Surrogate-model predictions

We ran ML-estimated HSE06 hybrid DFT on a S–Te defect pair (S_O–Te_O) in o-HfO2 (space group No. 29) and found that its binding energy (positive if they attract) (S_O(+4) + Te_O(+2) → S_O–Te_O(+6)) is 0.25 eV.